Machine-learning estimates for possibly hypothetical materials (not first-principles results).

[ML-HSE06] Cs3AgSi4 in Pmmn: predicted band gap Eg = 1.6 eV